A machine-learned model estimated all of the following values to approximate the stated functional; they are not calculations or measurements. Some random noise has been added.

Within estimated HSE06, the pair binding energy (positive = bound) for neutral defects for Ni in an interstitial position complexed with Fe in an interstitial position (Ni_i–Fe_i) in molybdenite (MoS2) (P63/mmc, hexagonal) comes to 0.72 eV.
In the estimated HSE06 description of the Sb-on-Mo substitution paired with the Hf adatom at nearest-neighbour distance in monolayer MoS$_2$, the pair stabilization energy (energy saved by combining two neutral defects into a neutral complex) is 5.4 eV.
For Se on O's site next to interstitial Zr in monoclinic ZrO2 (P21/c), the E_bind for neutral defects (> 0 is attractive) expected from estimated HSE06 is 0.14 eV.
For a system consisting of a vacancy of Mo next to P on Mo's site in 2H-MoS2 (P63/mmc), the estimated HSE06 binding energy of the complex (neutral defects, positive if bound) is 0.7 eV.
In the estimated HSE06 description of monolayer MoSe$_2$ with one O atom adsorbed on the sheet sitting right next to the Li adatom (remark: all defects neutral), the defect-defect binding energy is 2.1 eV.
Next is Cu_i-In_W in 2H-Se2W, where estimated HSE06 puts the E_b (neutral defects, energy cost of separating the pair) at 1.27 eV.
Note that the estimated HSE06 binding energy for neutral pair from neutral constituents (> 0 is attractive) for an O monovacancy paired with a Ni interstitial defect (V_{O}–Ni_{i}) in tetragonal zirconium silicate (ZrSiO4) (I4_1/amd) is about 3.5 eV.
The binding energy (positive if they attract) (between neutral defects) obtained with estimated HSE06 for Ca on Al's site next to O on As's site in zinc-blende AlAs (F-43m) is 2.9 eV.
Property: Eb (neutral defects, positive means attraction); system: a complex of a vanadium interstitial and a F interstitial in tetragonal strontium titanium oxide (I4/mcm, no. 140); estimated HSE06 value: 3.5 eV.
In the estimated HSE06 description of H on As's site next to Re on B's site in cubic BAs (F-43m), the binding energy of the complex for neutral defects (positive means attraction) is 2.9 eV.
In the estimated HSE06 description of As on Ti's site next to interstitial Mn in tetragonal SrTiO3 (I4/mcm), the pair binding energy (isolated defects minus complex) for neutral defects is about 1.16 eV.
